Neural-network predictions for possibly hypothetical materials.

1. TaV₂HgSe₃S₄ (Pmmm): ML-r2SCAN+rVV10 ΔEf -0.85 eV atom⁻¹
2. Pd₆AlZn (I4/mmm): ML-r²SCAN ΔEf -0.49 eV atom⁻¹